Surrogate-model predictions (not calculations).

Within ML-r2SCAN+rVV10, the single-layer PdS2/PdBi2 interface is found to have a unrelaxed work of separation of 0.39 J/m².
Within ML-r2SCAN+rVV10, the Ni2Si(210)–Pd(001) interface (remark: this method failed a lab check) is found to have a work of separation of 4.04 J/m².
Within ML-r2SCAN meta-GGA, Ac4N2S3 (Pnnm, no. 58) is found to have an electronic permittivity by r2SCAN of 5.88.
the ZrCo4Pt2 (211) surface (Pnnm, no. 58) was studied in ML-r2SCAN meta-GGA, where its surface energy equals 2.12 J/m2.
Within ML-r2SCAN meta-GGA, a-Co84Ga16 (remark: a learned potential made the glass; the modulus is about 15% above a fully relaxed glass's) is found to have a Young's modulus of 143 GPa.
Sr16Se12SO3 (Cmm2) was studied in ML-r2SCAN+rVV10, where its shear modulus equals 28.6 GPa.
melt-quenched amorphous GeO2-HfO2 (32 mol% HfO2, balance GeO2) was studied in ML-r2SCAN+rVV10 (remark: a learned potential made the glass), where its formation energy equals -2.33 eV/atom.
Rb2Sr5Li3Np3B2O21 (C2/c) was studied in ML-r2SCAN, quasi-harmonic to first order, where its mean linear thermal expansion at 300 K by r2SCAN equals 15.9 10⁻⁶/K.
amorphous Si73Li19Cs8 oxide was studied in ML-r2SCAN+rVV10 (remark: a learned potential made the glass), where its formation energy equals -2.89 eV/atom.
Within ML-HSE06 with spin–orbit coupling, the interface of AlSb0.6875As0.3125 with In0.25Al0.4375Ga0.3125As, pseudomorphic on GaAs(110) (remark: this method failed a lab check) is found to have an electron barrier from the first layer into the second of 0.35 eV.
Within an ML model of a dielectric-dependent hybrid with spin–orbit coupling, the interface of KSb0.25Ta0.75O3 with SrSnO3, pseudomorphic on PbHfO3(001) (remark: this method failed a lab check) is found to have an electron barrier from the first layer into the second of -0.14 eV.
Ti2MoPb2WO12 (P21, no. 4) was studied in ML-r2SCAN+U, where its mean electron mass equals 2.52 m_e.
SnGe5Si (P63) was studied in ML-r2SCAN meta-GGA, where its mean lattice thermal conductivity with one isotope of each element at 300 K by the Boltzmann equation in r2SCAN equals 23.3 W/(m K).
SbP2O7 (Pna21) was studied in ML-r2SCAN meta-GGA (remark: without LO-TO splitting), where its top optical phonon equals 1299 cm-1.
amorphous Zn71W15Ge14 oxide was studied in ML-r2SCAN+rVV10 (remark: a learned potential made the glass), where its formation energy equals -1.78 eV/atom.
Within ML-r2SCAN+rVV10, the Hf-ended SrHfO3(010)–Zr(0001) interface (remark: this method failed a lab check) is found to have a work of separation of 2.01 J/m².
Within ML-r2SCAN+rVV10, P63/mmc WSe2(0001)/C2/c LuNbO4(110) (remark: this method failed a lab check) is found to have a work of separation of 0.46 J/m².
O in the Au matrix (T = 500 K) was studied in ML-r2SCAN meta-GGA, where its free energy of segregation to grain boundaries equals -0.39 eV.
Within ML-HSE06 with spin–orbit coupling, the interface of Ga0.6875In0.3125As with InP, pseudomorphic on GaAs(110) (remark: this method failed a lab check) is found to have a hole barrier from the first layer into the second of 0.38 eV.
Within ML-HSE06 hybrid DFT, BaSrGe2F12 (R-3, no. 148) is found to have an estimated band gap of 8.76 eV.
Within ML-r2SCAN meta-GGA, Sc4Rh2InGa (R-3m, no. 166) is found to have a shear modulus of 36.0 GPa.
Ga4AlN5 (P-4m2) was studied in ML-r2SCAN meta-GGA, where its energy of formation equals -0.85 eV/atom.
amorphous B53Ge29Bi18 oxide was studied in ML-r2SCAN with HSE06's shift (remark: a learned potential made the glass; this method failed a lab check), where its estimated Tauc gap equals 4.93 eV.
MgUCo3Rh (C2) was studied in ML-r2SCAN meta-GGA, where its energy of formation equals -0.13 eV/atom.